Estimates for ideal, clean interfaces

Task: estimate the ML-estimated r2SCAN+rVV10 result for a film of PtAs2(100) [Pa-3] on MgO(100) [Fm-3m].
Answer: interface separation energy 0.56 J/m2

Q: What does ML-estimated r2SCAN+rVV10 give for a film of MoP(0001) [P-6m2] on SrMg2N2(0001) [P-3m1] (remark: this method failed a lab check: work of separation)?
A: The interface separation energy is 1.56 J/m2.

Q: What does ML-estimated r2SCAN+rVV10 give for Pm-3m LaMg(110) on P63/mmc Pt2Si3(0001)?
A: The interface separation energy is 2.84 J/m2.

Q: What does ML-estimated r2SCAN+rVV10 give for a film of GaP(111)B [F-43m] on BaTiO3(100) [P4mm]?
A: The interface separation energy is 1.12 J/m2.

Q: What does ML-estimated r2SCAN+rVV10 give for a film of Ta2C(0001) [P-3m1] on MoTe2(001) [P2_1/m]?
A: The interface separation energy is 1.91 J/m2.

Q: What does ML-estimated r2SCAN+rVV10 give for a film of CuGaSe2(110) [I-42d] on RbTmS2(0001) [R-3m]?
A: The interface separation energy is 0.23 J/m2.

Q: What does ML-estimated r2SCAN+rVV10 give for Fe(110)/MoN-terminated MoN(11−20) (δ-MoN type) (remark: this method has passed no lab check, and failed one on pairs that react)?
A: The work of interfacial separation per unit area is 3.8 J/m2.

Task: estimate the ML-estimated r2SCAN+rVV10 result for a film of YPt3(100) [Pm-3m] on Ti5Te4(100) [I4/m].
Answer: interface separation energy 2.18 J/m2

Task: estimate the ML-estimated r2SCAN+rVV10 result for a film of Mg2Sn(110) [Fm-3m] on CaMoO4(112) [I4_1/a].
Answer: interface separation energy 0.8 J/m2

Q: What does ML-estimated r2SCAN+rVV10 give for a film of CoSi2(111) [Fm-3m] on Fe2B(101) [I4/mcm]?
A: The interface separation energy is 3.97 J/m2.

Task: estimate the ML-estimated r2SCAN+rVV10 result for a film of Co2Si(101) [Pnma] on CaAgAs(10-10) [P-62m] (remark: this method failed a lab check: work of separation).
Answer: interface separation energy 2.86 J/m2

Q: What does ML-estimated r2SCAN+rVV10 give for a film of ScPt3(100) [Pm-3m] on HfN(100) [Fm-3m]?
A: The interface separation energy is 3.66 J/m2.

Q: What does ML-estimated r2SCAN+rVV10 give for C2/m As2Te3(001) on Fm-3m LiI(111)?
A: The interface separation energy is 0.33 J/m2.

Q: What does ML-estimated r2SCAN+rVV10 give for a film of TiC(100) [Fm-3m] on LaCuO3(11-20) [R-3c]?
A: The interface separation energy is 2.7 J/m2.

Task: estimate the ML-estimated r2SCAN+rVV10 result for P6222 TaGe2(10-10) on I-42d CuInSe2(110) (remark: this method failed a lab check: work of separation).
Answer: interface separation energy 1.43 J/m2

Q: What does ML-estimated r2SCAN+rVV10 give for P4132 Nb3Al2C(100) on P63mc CuI(11-20) (remark: this method failed a lab check: work of separation)?
A: The interface separation energy is 1.75 J/m2.

Q: What does ML-estimated r2SCAN+rVV10 give for a film of TmTl(100) [Pm-3m] on Ba2SnO4(001) [I4/mmm] (remark: this method failed a lab check: work of separation)?
A: The interface separation energy is 1.46 J/m2.

Task: estimate the ML-estimated r2SCAN+rVV10 result for a film of CaMg2Sb2(0001) [P-3m1] on CuAlSe2(110) [I-42d].
Answer: interface separation energy 0.71 J/m2

Q: What does ML-estimated r2SCAN+rVV10 give for Cmcm HfSi2(010) on Pnma Cr3C2(001)?
A: The interface separation energy is 4.17 J/m2.

Task: estimate the ML-estimated r2SCAN+rVV10 result for a film of MoO2(101) [P4_2/mnm] on Er2O2Se(01-11) [P-3m1] (remark: this method failed a lab check: work of separation).
Answer: interface separation energy 1.35 J/m2

Q: What does ML-estimated r2SCAN+rVV10 give for a film of NiSb(10-10) [P6_3/mmc] on Nd2O2Se(0001) [P-3m1] (remark: this method failed a lab check: work of separation)?
A: The interface separation energy is 0.54 J/m2.

Task: estimate the ML-estimated r2SCAN+rVV10 result for a film of NbB2(10-11) [P6/mmm] on Nb2C(100) [Pnma].
Answer: interface separation energy 3.13 J/m2

Q: What does ML-estimated r2SCAN+rVV10 give for a film of HfB2(0001) [P6/mmm] on Si(100) [Fd-3m] (remark: this method failed a lab check: work of separation)?
A: The interface separation energy is 4 J/m2.

Task: estimate the ML-estimated r2SCAN+rVV10 result for a film of TaSb2(10-1) [C2/m] on InBO3(10-14) [R-3c] (remark: this method failed a lab check: work of separation).
Answer: interface separation energy 0.89 J/m2

Q: What does ML-estimated r2SCAN+rVV10 give for P63/mmc Ho(0001) on Pnma IrSi(101)?
A: The interface separation energy is 3.71 J/m2.

Task: estimate the ML-estimated r2SCAN+rVV10 result for a film of NbSi2(0001) [P6_222] on Si2CN4(100) [Aea2] (remark: this method failed a lab check: work of separation).
Answer: interface separation energy 1.74 J/m2

Q: What does ML-estimated r2SCAN+rVV10 give for Pm-3m ScAl3(110) on Imma Zn2SnO4(001) [spinel (100)] (remark: this method failed a lab check: work of separation)?
A: The interface separation energy is 2.53 J/m2.

Q: What does ML-estimated r2SCAN+rVV10 give for a film of BaO2(001) [I4/mmm] on ZnAs(010) [Pbca]?
A: The interface separation energy is 0.48 J/m2.

Q: What does ML-estimated r2SCAN+rVV10 give for a film of Ti5Se4(110) [I4/m] on Tm(10-10) [P6_3/mmc]?
A: The interface separation energy is 1.93 J/m2.

Q: What does ML-estimated r2SCAN+rVV10 give for a film of LaMg(100) [Pm-3m] on LaCuOS(102) [P4/nmm] (remark: this method failed a lab check: work of separation)?
A: The interface separation energy is 1.59 J/m2.

Task: estimate the ML-estimated r2SCAN+rVV10 result for CuAu(101)/Ca-terminated CaSnO3(010) (orthorhombic perovskite type) (remark: this method failed a lab check: a work of adhesion's change between two substrates).
Answer: work of interfacial separation per unit area 0.93 J/m2

Task: estimate the ML-estimated r2SCAN+rVV10 result for a film of Hf3Te2(001) [I4/mmm] on NdAlO3(10-14) [R-3c] (remark: this method failed a lab check: work of separation).
Answer: interface separation energy 0.44 J/m2